Neural-network predictions for known or invented materials (not calculations)

ML-r2SCAN+rVV10 with HSE06 band edges predicts that monoclinic SrAl4O7(110) covered by cubic ZnSe(111)A, lattice match 2 has a valence offset (film less substrate) of 2.2 eV.
ML-r2SCAN+rVV10 with HSE06 band edges gives hexagonal ZnS(0001)A [4H polytype] covered by orthorhombic Y3TaO7(110) a valence offset (film less substrate) of -1.3 eV.
ML-r2SCAN+rVV10 with HSE06 band edges gives cubic C(110) covered by cubic GaP(110) a valence offset (film less substrate) of 0.0 eV.
ML-r2SCAN+rVV10 with HSE06 band edges gives cubic CrN(100) covered by orthorhombic ScAlN2(010) [wurtzite (10-10)] a valence offset (film less substrate) of -1.1 eV.
ML-r2SCAN+rVV10 with HSE06 band edges predicts that cubic BP(110) covered by defect chalcopyrite ZnIn2Se4(100) has a valence offset (film less substrate) of -0.4 eV.
ML-r2SCAN+rVV10 with HSE06 band edges gives Cmce Ba2PdF6(100) on Pm-3m TlCl(110) a valence offset (film less substrate) of -1.5 eV.
ML-r2SCAN+rVV10 with HSE06 band edges gives Pnma MgB4(100) on P63/mmc BN(0001) a valence offset (film less substrate) of 4.2 eV.
ML-r2SCAN+rVV10 with HSE06 band edges gives F-43m AlP(110) on R-3m NaInS2(10-14) a valence offset (film less substrate) of 1.2 eV.
ML-r2SCAN+rVV10 with HSE06 band edges gives brownmillerite-type Ca2Al2O5(110) covered by c-BN(100) a valence offset (film less substrate) of 1.0 eV.
ML-r2SCAN+rVV10 with HSE06 band edges gives GaSe(0001) (P6_3/mmc) covered by tetragonal ZnGeAs2(110) a valence offset (film less substrate) of 0.4 eV.
ML-r2SCAN+rVV10 with HSE06 band edges predicts that orthorhombic KAuO2(011) covered by orthorhombic MoO3(100) has a valence offset (film less substrate) of -2.0 eV.
ML-r2SCAN+rVV10 with HSE06 band edges gives cubic NaBr(110) covered by chalcopyrite AgAlTe2(110) a valence offset (film less substrate) of 2.8 eV.